Surrogate-model predictions for materials that may not exist (not first-principles results):

With ML-r2SCAN+U shifted to the HSE06 gap, we obtain for K₂USbO₆ (Fm3̄m) an optical absorption coefficient for vertical transitions at a wavelength of 589 nm of 0.0 per μm.
With ML-r2SCAN shifted to the HSE06 gap, we obtain for RbInO₂ (R3̄m) an optical absorption coefficient for vertical transitions at a wavelength of 589 nm of 0.0 per μm.